Approximate values from a learned model for materials that may not exist:

ML-r²SCAN+U run on MgKHP₃O₁₀ in P1̄, no. 2 finished: electron effective mass m* = 2.45 mₑ
ML-r²SCAN+rVV10 run on Cs₄SeSCl₁₂ in P3₁21, no. 152 finished: electron effective mass m* = 1.36 mₑ